These calculated values have been blurred a little, so none is exact.

This section concerns Sb incorporated on As or P sites at the In0.5Ga0.5P/GaAs(001) heterojunction interface (1.56×10¹⁴/cm²), whose partitioning energy (bulk In0.5Ga0.5P minus bulk GaAs) in approximate DFT-r2SCAN is 0.08 eV.
Entry for substitutional Se on the N site at the Al0.25Ga0.75N/GaN(0001) interface (2.85×10¹⁴/cm²): approximate DFT-r2SCAN partitioning energy (bulk Al0.25Ga0.75N minus bulk GaN) = 0.19 eV.
Here the transfer energy from bulk Si to bulk Ge for the Ge/Si(110) heterojunction with Te on an interfacial Ge or Si site (1.59×10¹⁴/cm²) is given by approximate DFT-r2SCAN as about -0.19 eV.
Entry for the Ge/Si(110) heterojunction with B on an interfacial Ge or Si site (1.59×10¹⁴/cm²): approximate DFT-HSE06 transfer energy from bulk Si to bulk Ge = -0.55 eV.
Applied to B replacing Ge or Si at the interface between Si0.75Ge0.25 and the Si(001) substrate (1.69×10¹⁴/cm²) (remark: the alloy is an ordered stand-in), approximate DFT-r2SCAN gives the transfer energy from bulk Si to bulk Si0.75Ge0.25 as -0.1 eV.
When O_i at the GaP/Si(001) heterointerface (1.69×10¹⁴/cm²) is treated with approximate DFT-HSE06, the transfer energy from bulk Si to bulk GaP is about 1.37 eV.
We consider Ga replacing Ge or Si at the interface between Si0.75Ge0.25 and the Si(001) substrate (1.69×10¹⁴/cm²) (remark: the alloy is an ordered stand-in), for which the approximate DFT-r2SCAN transfer energy from bulk Si to bulk Si0.75Ge0.25 is -0.10 eV.
Density functional theory with approximate DFT-r2SCAN puts the transfer energy from bulk Si to bulk Ge for interstitial O at the Ge/Si(111) interface (1.95×10¹⁴/cm²) at about 1.38 eV.
Note on aluminum occupying germanium or silicon sites at the interface of silicon grown on (001)-oriented Si0.75Ge0.25 (1.66×10¹⁴/cm²) (remark: the alloy is an ordered stand-in): partition energy ΔE (in Si − in Si0.75Ge0.25) with approximate DFT-HSE06 is 0.22 eV.
The approximate DFT-r2SCAN number for the partition energy ΔE (in Ge − in Si0.25Ge0.75) of interstitial H at the Ge/Si0.25Ge0.75(001) interface (1.59×10¹⁴/cm²) (remark: the alloy is an ordered stand-in) is about 0.13 eV.
[approximate DFT-HSE06] The partitioning energy (bulk In0.25Ga0.75As minus bulk GaAs) for substitutional Se on the As site at the In0.25Ga0.75As/GaAs(001) interface (1.56×10¹⁴/cm²) is about -0.1 eV.
Within the approximate DFT-r2SCAN approximation, the partitioning energy (bulk In0.5Al0.5P minus bulk In0.5Ga0.5P) for Sn in place of Al, Ga or In at the interface of In0.5Al0.5P on In0.5Ga0.5P(001) (1.55×10¹⁴ per cm²) takes the value 0.0 eV.
System: Mg incorporated on Ga or In sites at the In0.25Ga0.75N/GaN(0001) heterojunction interface (2.85×10¹⁴/cm²); functional: approximate DFT-r2SCAN; partitioning energy (bulk In0.25Ga0.75N minus bulk GaN): about -0.2 eV.
The transfer energy from bulk Si to bulk Si0.75Ge0.25 obtained with approximate DFT-r2SCAN for Br_i at the Si0.75Ge0.25/Si(110) heterointerface (1.19×10¹⁴/cm²) (remark: another sort of site lies lower; the alloy is an ordered stand-in) is about -0.15 eV.
Turning to Cu as an interstitial at the interface of Al0.25Ga0.75As on GaAs(001) (1.56×10¹⁴ per cm²), the approximate DFT-HSE06 partitioning energy (bulk Al0.25Ga0.75As minus bulk GaAs) amounts to about -0.13 eV.
What does approximate DFT-r2SCAN give for the partitioning energy (bulk In0.5Al0.5As minus bulk In0.5Ga0.5As) of F_i at the In0.5Al0.5As/In0.5Ga0.5As(001) heterointerface (1.44×10¹⁴/cm²)? about -0.5 eV.
